Estimated by a model fitted to DFT

crystal, space group, case, theory, remark, result
β-Ga2O3, -, complex of one Li atom in an interstitial position and the Ti_Ga substitutional defect at nearest-neighbour separation, estimated HSE06, shallow levels aren't counted, ε(+2/+1) − E_V 3.11 eV
zincite (ZnO), -, Cl_O-In_Zn pair, estimated HSE06, -, binding energy with the Fermi level at mid-gap -0.79 eV
polar orthorhombic HfO2, -, Ni at an interstitial site in the first coordination shell of B occupying one Hf site, surrogate HSE06, shallow levels aren't counted, ε(+3/+1) − E_V 1.5 eV
wurtzite GaN, -, nearest-neighbour pair of the K interstitial and F at an interstitial site, estimated HSE06, -, complex binding energy for total charge 0 0.87 eV
3C-SiC, -, extra F atom between lattice sites next to one Sn atom in place of a host Si atom, ML-estimated HSE06, -, reaction energy gain for Sn_Si(0) + F_i(+1) → Sn_Si–F_i(+1) -0.04 eV
TiO2, P42/mnm, "W migration by the interstitial mechanism, rutile, charge +4", estimated HSE06, -, diffusion barrier 1.75 eV
α-quartz SiO2, -, complex of a vacancy on the Si site and a K_i interstitial, ML-predicted HSE06, shallow levels aren't counted, -1/-2 ionization level above the VBM 4.85 eV
SiGe, -, "C interstitial in the -2 charge state, ordered zinc-blende", ML-estimated HSE06, -, energy barrier for diffusion (excluding formation) 0.91 eV
"crystalline InGaZnO4, with Ga and Zn ordered in rows", -, Al in place of one Ga atom paired with a B atom occupying a Ga site, estimated HSE06, -, neutral binding energy 0.03 eV
silicon, -, Ni_i defect in the first coordination shell of a single Fe interstitial, estimated HSE06, -, "energy lowering upon pairing, Fe_i(0) + Ni_i(0) → Fe_i–Ni_i(0) 0.18 eV"
zinc-blende InP, -, Mg occupying one In site and interstitial Cu on neighbouring sites, ML-HSE06, -, charge-neutral pair binding energy 1.83 eV
"Hf0.5Zr0.5O2 in hafnia's polar orthorhombic form, with Hf and Zr in alternate (001) planes", -, interstitial Be atom and one Sc atom in place of a host Zr atom side by side, surrogate HSE06, shallow levels aren't counted, ε(+1/-1) referenced to the valence band edge 4.63 eV
zinc-blende AlAs, -, substitutional As on the Al sublattice paired with a Cr atom at an interstitial site, ML-estimated HSE06, shallow levels aren't counted, transition level above valence band (+1/0) 1.33 eV
zinc-blende ZnSe, F-43m, "Se vacancy next to an extra, interstitial Na atom", ML-predicted HSE06, shallow levels aren't counted, +1/-1 thermodynamic level below the CBM 0.44 eV
quartz-type GeO2, -, B interstitial [+3], ML-predicted HSE06, -, migration enthalpy 0.88 eV
zinc-blende GaAs, -, Fe on Ga's site next to La on Ga's site, estimated HSE06, -, binding energy (positive if they attract) (between neutral defects) 0.15 eV
C, Fd-3m, 1NN complex of the Li interstitial with Be at a site normally held by C, ML-estimated HSE06, -, reaction energy gain for Be_C(-1) + Li_i(+1) → Be_C–Li_i(0) 2.87 eV
wurtzite AlN, P63mc, "Fe_Al substitution next to an extra, interstitial carbon atom", ML-HSE06, -, binding energy with the Fermi level at the conduction band's bottom -0.1 eV
bixbyite In2O3, Ia-3, nearest-neighbor pair of Ca at an In site and Br on the O site, ML-predicted HSE06, -, binding energy (positive if they attract) (between neutral defects) 2.61 eV
monoclinic ZrO2, -, Re on Zr's site next to a vacancy of O, ML-HSE06, -, binding energy associated with Re_Zr(0) + v_O(0) → Re_Zr–v_O(0) 0.86 eV
zircon-type HfSiO4, -, Be on Hf's site next to P on Si's site, ML-predicted HSE06, shallow levels aren't counted, energy of the +1/0 transition above the valence band top 0.96 eV
alpha-Al2O3, -, La_Al-Se_O complex, ML-predicted HSE06, -, complex binding energy for total charge +3 1.23 eV
litharge-type SnO, -, Ti-on-Sn substitution as a nearest neighbour of substitutional Mg on the Sn site, ML-predicted HSE06, -, fixed-charge binding energy for Mg_Sn(0) + Ti_Sn(0) → Mg_Sn–Ti_Sn(0) 0.05 eV
fluorite CaF2, -, Hf-on-Ca substitution with Sr at a site normally held by Ca as its nearest neighbour, ML-HSE06, shallow levels aren't counted, position of the +1/0 level above the VBM 7.9 eV